Every entry in this file is a machine-learned estimate of what the listed functional would return, not a calculated or measured result. Some random noise has been added.

Using ML-estimated HSE06, we find that the neutral binding energy (referenced to the two isolated neutral defects, positive if pairing is favoured) for the 1NN complex of the Fe_Ge substitutional defect with the vanadium-on-Si substitution in SiGe (F-43m) is 2.7 eV.
Within the ML-estimated HSE06 approximation, the interstitial trapping energy for interstitial Hf attached to the vacancy-centred B2V cluster in Ge (remark: all defects neutral) takes the value about 4.7 eV.
Estimated pair dissociation energy (energy needed to split the neutral pair into isolated neutral defects) for one Ag atom in an interstitial position and the Cu_Cd substitutional defect side by side in zinc-blende CdTe (ML-estimated HSE06): 1.5 eV.
For the work of adhesion (energy per area to part the interface into relaxed surfaces, leaving the impurity where the energy is lower) of Re(0001) on VB(111) (CrB structure) with Ti at 0.25 monolayer coverage where the two meet (remark: this method has passed no lab check, and failed one on pairs that react), ML-estimated r2SCAN+rVV10 yields about 4.4 J/m².
For the interface between Sb(0001) and Si-ended W5Si3-type W5Si3(110) containing N at 3.0 atoms per nm² (remark: this method has passed no lab check, and failed one on pairs that react), the relaxed interfacial work of separation at the ML-estimated r2SCAN+rVV10 level of theory is 0.9 J/m².
Next is GaP (F-43m) containing substitutional Cd on the Ga site and Sb substituting for P as nearest neighbours, where ML-estimated HSE06 puts the neutral complex binding energy at 0.28 eV.
For reference, the ML-estimated HSE06 pair binding energy for a pair of adjacent defects in GaAs (F-43m) comprising Na on the Ga sublattice and Br on the As sublattice (remark: all defects neutral) is 2.74 eV.
Modelling the first-neighbour pair formed by the Fe_i defect and Sb at a site normally held by O in ZrO2 (P21/c) (remark: all defects neutral) with ML-estimated HSE06, one finds that the defect-defect binding energy is 2.5 eV.
As for the Nb interstitial at the SiGe(001) face beneath a layer of HfSi2 (C49) (remark: an idealized interface), the interface segregation energy with ML-estimated r2SCAN comes out at about -2.95 eV.
The ML-estimated HSE06 prediction for the binding energy (energy released when two neutral defects form a neutral pair) of Ag occupying one Si site adjacent to an interstitial Zn atom in SiGe, ordered as zinc blende (the real alloy is random) is 1.8 eV.
Note on a pair of adjacent defects in polar orthorhombic HfO2 comprising a single Hf vacancy and the Fe-on-Hf substitution (remark: all defects neutral): defect-pair binding energy with ML-estimated HSE06 is 0.98 eV.
The pair binding energy (neutral charge states, negative if unbound) for one Bi atom in place of a host Hf atom and Al at an interstitial site on neighbouring sites in HfO2 (Pca21), according to ML-estimated HSE06, is 1.72 eV.
For Bi(0001) deposited over C at a dose of 6.9e14 cm^-2 on orthorhombic perovskite-type LaScO3(010) (remark: not checked against measurements), the interfacial work of separation (both surfaces relaxed, impurity retained by the one that binds it more strongly) at the ML-estimated r2SCAN level of theory is 0.16 J/m².
For an interstitial Au atom and Ti occupying one B site on neighbouring sites in bulk hexagonal BN, the ML-estimated HSE06 pair binding energy (neutral charge states, negative if unbound) is 3.6 eV.
[ML-estimated r2SCAN] The relaxed interfacial work of separation for the Be(0001)/Mo-ended MoB2(0001) (rhombohedral MoB2 structure) stack with H at an areal density of 9.6 nm^-2 between the layers (remark: not checked against measurements) is about 2.38 J/m2.
